## Hf-Mg-Zr-Mn compound HfMg3ZrMn10 in F-43m, cubic
ML-r²SCAN results
ωp: 1.6 eV

## zirconium silver boride Zr2AgB3 in P-3m1, trigonal
ML-r²SCAN results
ωp: 3.2 eV

## barium yttrium platinum boride Ba2YPt7B2 in R-3m, rhombohedral
ML-r²SCAN results
ωp: 3.3 eV

## Ni-Zn-Co compound Ni2Zn3Co6 in P-1, triclinic
ML-r²SCAN results
ωp: 5.4 eV

## CaMnCoSi2 in I-4m2
ML-r²SCAN results
ωp: 3.1 eV

## Sr2ZnAl3 in C2/m
ML-r²SCAN results
ωp: 3.3 eV

## Ti12Si6Pd10W24Au9 in P4mm, tetragonal
ML-r²SCAN results
ωp: 2.7 eV

## NaHf7InGe7Mo7 in P21/c
ML-r²SCAN results
ωp: 2.2 eV

## AgAu2AlTe4 in I-42m
ML-r2SCAN+rVV10 results
ωp: 3.2 eV

## Ca-Ag-In compound Ca8AgIn2 in C2/m, monoclinic
ML-r²SCAN results
ωp: 2.0 eV

## LaYMn4Bi2Te14 in Imma, orthorhombic
ML-r²SCAN results
ωp: 2.1 eV

## CuGe3Ir4O12 in P-62m, hexagonal
ML-r²SCAN results
Drude plasma frequency calculated with r2SCAN: 1.3 eV

## Mg-In-Al compound Mg3In2Al in P4/mmm, tetragonal
ML-r²SCAN results
ωp: 9.0 eV

## La2TiRh4As3 in P-4m2
ML-r²SCAN results
ωp: 2.1 eV

## Sr3FeTl3 in C2/m
ML-r²SCAN results
ωp: 2.0 eV

## chromium manganese carbide Cr2Mn2C3 in P63/mmc, hexagonal
ML-r²SCAN results
ωp: 2.8 eV

## scandium zinc germanide ScZnGe in Pnma, orthorhombic
ML-r²SCAN results
ωp: 3.2 eV

## Ca-Ru-Ga compound Ca3Ru2Ga3 in P-421m, tetragonal
ML-r²SCAN results
ωp: 2.3 eV

## yttrium scandium bismuth antimonide YScBiSb in R-3m, rhombohedral
ML-r²SCAN results
ωp: 2.2 eV

## Sr-Ni-Zn-Sn compound SrNiZnSn2 in I-4m2, tetragonal
ML-r²SCAN results
ωp: 4.7 eV

## copper titanium sulfide Cu3TiS4 in P-43m, cubic
ML-r²SCAN results
ωp: 1.8 eV

## CNiGa in Pnma, orthorhombic
ML-r²SCAN results
ωp: 4.2 eV

## Hf6InSn in P4/mmm
ML-r²SCAN results
ωp: 3.4 eV

## Y-Mg-Rh-Ni compound YMg2Rh4Ni in R-3m, rhombohedral
ML-r²SCAN results
ωp: 3.6 eV

## ScPt4In in Amm2
ML-r²SCAN results
ωp: 4.1 eV

## Ni2AuUO8 in Cmmm
ML-r2SCAN+U results
ωp: 1.4 eV

## Mg3Si6Mo10Pt2Rh10 in P4mm, tetragonal
ML-r²SCAN results
ωp: 3.0 eV

## Mn3FeAl11 in P4/m
ML-r2SCAN, from the Fermi surface results
mean intraband plasma frequency: 2.3 eV

## yttrium cobalt nickel boride Y2Co2NiB6 in Cmmm, orthorhombic
ML-r²SCAN results
Drude plasma frequency calculated with r2SCAN: 3.0 eV

## rhenium copper boride Re4CuB3 in Pmmm, orthorhombic
ML-r²SCAN results
ωp: 5.1 eV

## Sc-Zr-Pd compound ScZrPd2 in Cmcm, orthorhombic
an ML model of the bands' velocities (r2SCAN, with PBEsol's spin-orbit correction) results
Drude plasma frequency calculated with r2SCAN: 3.6 eV

## strontium platinum zinc arsenide Sr3Pt2Zn2As4 in P-3m1, trigonal
ML-r2SCAN+rVV10 results
ωp: 3.7 eV